Surrogate-model predictions

AlN (aluminum nitride), Liᵢ-C_Al complex | estimated HSE06 | association energy (> 0 is attractive) for (C_Al-Liᵢ)′′′′ from C_Al′′′ + Liᵢ′ 3.91 eV